Estimates, from a fitted model

Columns: ML-estimated maximum zone-centre phonon frequency [cm^-1]; ML-estimated Young's modulus [GPa]; ML-estimated bulk modulus [GPa]
TiFeBi0.97Sm0.03PbO6 = 706 117 90
Mg$_{0.994}$Rh$_{3.3}$Al$_{0.003}$O$_{2.701}$ = 577 178 220
MnTe2Cl = 228 33.1 25
GaAs$_{0.8}$Si$_{0.2}$ = 403 110 78
cubic Zr$_{0.99}$Sc$_{0.01}$C [Fm$\bar{3}$m] = 463 399 220
Ga$_2$Ca$_3$P$_4$ = 369 89 60
Tb$_2$Si$_3$Ag = 380 149 100
Zr$_{0.63}$Sc$_{0.37}$O$_{1.9259}$ = 771 244 170
CoBa = 263 20.9 20
orthorhombic Ti$_{0.97}$Si$_{0.03}$O$_2$ [Pbca] = 861 227 200
LiBr$_{0.29}$Cl$_{0.71}$ = 229 47.7 32
Mg$_3$Li$_{12}$Ge$_4$ = 405 70 36
hexagonal NiV$_3$S$_6$ [P6$_3$22] = 403 110 80
NiY$_2$SrO$_5$ = 766 184 140
Mg2SiS4 = 558 82 60
TlTa$_2$Na$_3$Ge$_6$O$_{20}$ = 981 93 78